CaMg2 (P63/mmc); ML-DFT (r2SCAN); room-temperature resistivity: 12.2 uOhm cm
La₂V₅Ni₂Ge₂Mo₆ (Cmmm); ML-DFT (r2SCAN); bulk elastic modulus: 154 GPa